Surrogate-model predictions

1. Pm-3m MgPd(100) on I4/mmm NbPd3(001): ML-r2SCAN+rVV10 work of separation 3.81 J/m²
2. Pnma Ru2Si(010) on Fd-3m ZrW2(110): ML-r2SCAN+rVV10 work of separation 5.44 J/m²
3. I4/mmm Rb2HgO2(001)/R-3m NaN3(01-12): ML-r2SCAN+rVV10 work of separation 0.2 J/m²
4. I4/mcm Hf2Ge(112)/P-3m1 HfTe2(0001): ML-r2SCAN+rVV10 work of separation 1.2 J/m²